Neural-network predictions for possibly hypothetical materials (not simulated directly):

When Sr2Ni4GeAs3 [P-4m2] is calculated with ML-DFT (r2SCAN), the bulk modulus is 100 GPa.